| Formula | Space group | Theory | Resistivity times mean free path along best axis [×10⁻¹⁶ Ω m²] |
|---|---|---|---|
| TiPt12Sn3 | P4/mmm | ML-r2SCAN meta-GGA | 33.8 |
| Y5PbGa4 | R3m | ML-r2SCAN meta-GGA | 22.6 |
| La2VN | R3m | ML-r²SCAN+rVV10 | 20.7 |
| NbSc5 | Amm2 | ML-r2SCAN meta-GGA | 17.6 |
| HfPdSb2 | Cmcm | ML-r2SCAN meta-GGA | 16.1 |
| Sc6RhIr5 | Immm | ML-r2SCAN meta-GGA | 23.4 |
| CaPt2Mg2 | P4/nmm | ML-r²SCAN+rVV10 | 16.8 |
| SrZn7Ni6RuRh2 | P21/m | ML-r2SCAN meta-GGA | 14.5 |
| La3YHfSc3 | P1 | ML-r2SCAN meta-GGA | 19.8 |
| FeHf5Ru6 | Immm | ML-r2SCAN meta-GGA | 20.2 |
| GaRhPdAs2 | P3m1 | ML-r2SCAN meta-GGA | 11.7 |
| Ca2La2PtRh | P21/m | ML-r2SCAN meta-GGA | 25.2 |
| CaMg2Hf2 | P21/m | ML-r2SCAN meta-GGA | 18.9 |
| BaSn2Ga | Amm2 | ML-r2SCAN meta-GGA | 15.6 |
| Y5Fe2Ge | Fmmm | ML-r2SCAN meta-GGA | 30.7 |
| ordered Sr0.25Ca0.75Al2Fe3 | Pca21 | ML-r2SCAN meta-GGA | 20.7 |